compound & functional & remark & gate electrode EWF [eV] \\
\hline
interface between Co3Nb and a-Al2O3 & ML-DFT (r2SCAN) & a learned potential made the glass; this method failed a lab check & 4.19 \\
ZrSi on amorphous SiO2 & ML-DFT (r2SCAN) & a learned potential made the glass; this method failed a lab check & 3.78 \\
interface between crystalline Ta3V and a-ZrO2 & ML-DFT (r2SCAN) & a learned potential made the glass; this method failed a lab check & 3.68 \\
interface between crystalline NbZrN2 and a-ZrO2 & ML-DFT (r2SCAN) & a learned potential made the glass; this method failed a lab check & 3.52 \\